These calculated values have been blurred a little, so none is exact

| formula | space group | system | theory | remark | result |
|---|---|---|---|---|---|
| monoclinic ZrO2 | P21/c | Si on Zr's site next to Y on Zr's site | approximate HSE06 | the host may rearrange around Si_Zr–Y_Zr(+1) | complex binding energy (isolated defects minus complex) for (Si_{Zr}-Y_{Zr})[+1] formed from Si_{Zr}[+1] + Y_{Zr}[0] 0.39 eV |
| monoclinic HfO2 | P21/c, no. 14 | barium replacing hafnium complexed with strontium replacing hafnium | approximate HSE06 | - | complex binding energy (isolated defects minus complex) for (Ba_{Hf}-Sr_{Hf})[-4] formed from Ba_{Hf}[-2] + Sr_{Hf}[-2] -0.67 eV |
| 4H-SiC | - | germanium replacing silicon complexed with a native carbon interstitial | approximate HSE06 | - | complex binding energy (isolated defects minus complex) for Fermi energy at mid-gap -0.15 eV |
| β-Ga2O3 | C2/m, no. 12 | zinc replacing gallium complexed with a native gallium interstitial | approximate HSE06 | - | complex binding energy (isolated defects minus complex) for Fermi level at the host's own trapped hole's level 1.03 eV |
| α-GaN | - | aluminum replacing gallium complexed with boron replacing gallium | approximate HSE06 | - | complex binding energy (isolated defects minus complex) for (Al_{Ga}-B_{Ga})[+1] formed from Al_{Ga}[0] + B_{Ga}[+1] 0.07 eV |
| alpha-quartz SiO2 | P3221, no. 154 | magnesium replacing silicon complexed with zirconium replacing silicon | approximate HSE06 | Mg_Si–Zr_Si(0) has rearranged away from the named sites; the host may rearrange around Mg_Si–Zr_Si(0); the host may rearrange around Mg_Si(0) | complex binding energy (isolated defects minus complex) for neutral defects 2.14 eV |
| diamond cubic Si | - | oxygen at an interstitial site complexed with oxygen at an interstitial site | approximate HSE06 | - | complex binding energy (isolated defects minus complex) for Fermi energy at mid-gap 0.35 eV |
| CuAu-I ordered InGaAs2 | P-4m2, no. 115 | sulfur replacing arsenic complexed with an indium vacancy, chemically ordered alloy | approximate HSE06 | v_In can rearrange into a lower defect | complex binding energy (isolated defects minus complex) for Fermi energy at the conduction band edge 1.16 eV |